Estimated by a model fitted to DFT

Task: estimate the ML-HSE06 result for N_i diffusion in ordered ferroelectric HfZrO4 (net charge +5).
Answer: migration barrier 1.36 eV

Task: estimate the surrogate HSE06 result for Al_i diffusion in monoclinic ZrO2 (triply positive).
Answer: migration barrier 2.22 eV

Q: What does ML-predicted r2SCAN give for migration of the Ta_Al–V_Al pair in corundum Al2O3 (doubly negative)?
A: The migration barrier is 2.69 eV.

Q: What does ML-r2SCAN give for Ta_i diffusion in anatase TiO2 (triply positive)?
A: The migration barrier is 1.7 eV.

Q: What does ML-estimated r2SCAN give for migration of the Te_Co–V_Co pair in fluorite-type CoSi2?
A: The migration barrier is 3.05 eV.

Q: What does ML-r2SCAN give for migration of the C_Hf–V_Hf pair in polar orthorhombic HfO2 (net charge -4)?
A: The migration barrier is 3.23 eV.

Task: estimate the ML-predicted HSE06 result for migration of the Hf_Ga–V_Ga pair in GaP (doubly negative).
Answer: migration barrier 2.16 eV

Q: What does surrogate r2SCAN give for I migration by the vacancy mechanism in TiSi2 (space group Fddd) (C54, on Ti's site, paired with a vacancy of Ti)?
A: The migration barrier is 4.15 eV.

Q: What does surrogate HSE06 give for Ta_i diffusion in tetragonal SnO (net charge +5)?
A: The migration barrier is 1.49 eV.

Q: What does ML-predicted HSE06 give for P_i diffusion in Ge (singly negative)?
A: The migration barrier is 0.67 eV.

Task: estimate the ML-predicted HSE06 result for Au_i diffusion in diamond-cubic C (net charge 0).
Answer: migration barrier 5.12 eV

Task: estimate the estimated r2SCAN result for Cl migration by the vacancy mechanism in CaF2 (space group Fm-3m) (fluorite-type, on F's site, paired with a vacancy of F, charge -1).
Answer: migration barrier 2.74 eV

Task: estimate the ML-estimated HSE06 result for Ru_i diffusion in zinc blende ZnS (net charge +4).
Answer: migration barrier 1.56 eV

Task: estimate the surrogate r2SCAN result for Zn_i diffusion in β-Si3N4 (doubly positive).
Answer: migration barrier 0.07 eV

Q: What does ML-r2SCAN give for Na migration by the vacancy mechanism in NiSi (space group Pnma) (orthorhombic, on Si's site, paired with a vacancy of Si)?
A: The migration barrier is 2.13 eV.

Task: estimate the surrogate r2SCAN result for Ta_i diffusion in tetragonal SrTiO3 (triply positive).
Answer: migration barrier 2.12 eV

Task: estimate the ML-estimated HSE06 result for B migration by the interstitial mechanism in InGaZnO4 (space group P2/m) (ordered crystalline, charge -1).
Answer: migration barrier 1.66 eV

Q: What does surrogate r2SCAN give for Ru_i diffusion in ordered zinc blende SiGe (doubly positive)?
A: The migration barrier is 1.26 eV.

Task: estimate the estimated r2SCAN result for Ti_i diffusion in GaN (singly positive).
Answer: migration barrier 1.89 eV

Task: estimate the ML-r2SCAN result for Nb migration by the interstitial mechanism in Si2N2O (space group Cmc21) (orthorhombic, charge +2).
Answer: migration barrier 0.93 eV

Q: What does ML-predicted r2SCAN give for Si_i diffusion in cuprite Cu2O (net charge +4)?
A: The migration barrier is 1.19 eV.

Q: What does surrogate r2SCAN give for migration of the N_Si–V_Si pair in 4H-SiC (singly negative)?
A: The migration barrier is 6.2 eV.

Q: What does estimated HSE06 give for Se_i diffusion in zircon-type ZrSiO4 (doubly positive)?
A: The migration barrier is 0.94 eV.

Q: What does ML-estimated HSE06 give for H_i diffusion in α-quartz SiO2 (singly negative)?
A: The migration barrier is 0.73 eV.

Q: What does ML-predicted r2SCAN give for migration of the H_N–V_N pair in TiN?
A: The migration barrier is 2.25 eV.

Q: What does ML-predicted r2SCAN give for W_i diffusion in rutile GeO2 (net charge +4)?
A: The migration barrier is 2.09 eV.

Q: What does surrogate r2SCAN give for K migration by the interstitial mechanism in InP (space group F-43m) (zinc-blende, charge +1)?
A: The migration barrier is 1.18 eV.

Task: estimate the estimated r2SCAN result for Sn_i diffusion in CdTe (doubly positive).
Answer: migration barrier 0.87 eV

Task: estimate the estimated r2SCAN result for Al_i diffusion in hexagonal BN (singly negative).
Answer: migration barrier 0.47 eV

Task: estimate the ML-r2SCAN result for migration of the Se_O–V_O pair in bixbyite Y2O3 (doubly negative).
Answer: migration barrier 3.19 eV

Q: What does ML-predicted HSE06 give for N_i diffusion in rhombohedral LiTaO3 (singly negative)?
A: The migration barrier is 1.07 eV.

Task: estimate the ML-estimated r2SCAN result for Pt_i diffusion in bixbyite In2O3 (net charge 0).
Answer: migration barrier 1.26 eV